Machine-learning estimates, not calculations

I4/mmm La₂BiO₂(103) deposited on R3̄m RbLuSe₂(101̄4) by ML-estimated r2SCAN+rVV10 (remark: this method failed a lab check: work of separation) => ideal work of separation (W_sep) 1.1 J/m²
P6₃/mmc WB₂(0001) deposited on Fm3̄m NaCl(110) by ML-estimated r2SCAN+rVV10 (remark: this method failed a lab check: work of separation) => ideal work of separation (W_sep) 0.8 J/m²
P-62m TaN(10-10) on Cmc21 BaZnF4(110) by ML-estimated r2SCAN+rVV10 (remark: this method failed a lab check: work of separation) => ideal work of separation (W_sep) 1.9 J/m²
Im3̄m Cs(110) deposited on P4₂/mnm MgH₂(110) by ML-estimated r2SCAN+rVV10 (remark: this method failed a lab check: work of separation) => ideal work of separation (W_sep) 0.5 J/m²
Fd-3m SrPd2(111) on P63/mmc Ti2GaC(0001) by ML-estimated r2SCAN+rVV10 => ideal work of separation (W_sep) 2.7 J/m²
Fddd TiSi2(111) on Fm-3m PtIn2(110) by ML-estimated r2SCAN+rVV10 => ideal work of separation (W_sep) 1.9 J/m²
I4/m Nb₅Te₄(100) deposited on P6̄m2 TaN(101̄1) by ML-estimated r2SCAN+rVV10 => ideal work of separation (W_sep) 1.8 J/m²
I4/mmm MoSi₂(101) deposited on P6₃/mmc Re(101̄0) by ML-estimated r2SCAN+rVV10 => ideal work of separation (W_sep) 4.5 J/m²
Pm-3m PrCd(111) on P3221 SiO2(10-10) by ML-estimated r2SCAN+rVV10 (remark: this method failed a lab check: work of separation) => ideal work of separation (W_sep) 3 J/m²
I4/mcm Mo₂B(101) deposited on Pm3̄m VRh₃(100) by ML-estimated r2SCAN+rVV10 => ideal work of separation (W_sep) 5.3 J/m²
P4/mmm TiAlN2(110) [rock salt (100)] on F-43m CdS(110) by ML-estimated r2SCAN+rVV10 (remark: this method failed a lab check: work of separation) => ideal work of separation (W_sep) 0.7 J/m²
P4/mmm TiAl(110) deposited on Ama2 Sr₂GeSe₄(010) by ML-estimated r2SCAN+rVV10 (remark: this method failed a lab check: work of separation) => ideal work of separation (W_sep) 1.1 J/m²
P4/mmm MnGa(001) on I-42m Cu2CdSnS4(001) by ML-estimated r2SCAN+rVV10 (remark: this method failed a lab check: work of separation) => ideal work of separation (W_sep) 2.3 J/m²
Fd3̄m LiZn(100) deposited on I4/mcm Mo₅Si₃(100) by ML-estimated r2SCAN+rVV10 => ideal work of separation (W_sep) 2.8 J/m²
Fm-3m Pd(100) on I4/mmm Rb2CaH4(001) by ML-estimated r2SCAN+rVV10 (remark: this method failed a lab check: work of separation) => ideal work of separation (W_sep) 1.3 J/m²
Fm-3m Ni(111) on P63/mmc Zr2InN(0001) by ML-estimated r2SCAN+rVV10 => ideal work of separation (W_sep) 5 J/m²
Pm3̄n V₃Ge(111) deposited on P6₃mc ZnO(0001)A by ML-estimated r2SCAN+rVV10 (remark: this method failed a lab check: work of separation) => ideal work of separation (W_sep) 3.9 J/m²
W(110)–rutile-structured RuO₂(101) interface by ML-estimated r2SCAN+rVV10 (remark: this method has passed no lab check, and failed one on pairs that react) => separation work 4.7 J/m²
P3̄m1 MgCl₂(0001) deposited on P6̄m2 InSe(0001) by ML-estimated r2SCAN+rVV10 => ideal work of separation (W_sep) 0.2 J/m²
R3m NiS(101̄1) deposited on C2/c GdNbO₄(010) by ML-estimated r2SCAN+rVV10 (remark: this method failed a lab check: work of separation) => ideal work of separation (W_sep) 0.6 J/m²
Pna2₁ MgGeN₂(010) deposited on P6₃/mmc K₃As(0001) by ML-estimated r2SCAN+rVV10 => ideal work of separation (W_sep) 0.6 J/m²
Pbcn V₂C(010) deposited on I4/mcm Mo₅Ge₃(110) by ML-estimated r2SCAN+rVV10 => ideal work of separation (W_sep) 4.9 J/m²
P4/mmm NbIr(101) deposited on Fm3̄m Pd(100) by ML-estimated r2SCAN+rVV10 => ideal work of separation (W_sep) 4.4 J/m²
P6̄m2 MoC(112̄0) deposited on Cmcm Ta₃N₅(001) by ML-estimated r2SCAN+rVV10 (remark: this method failed a lab check: work of separation) => ideal work of separation (W_sep) 3.4 J/m²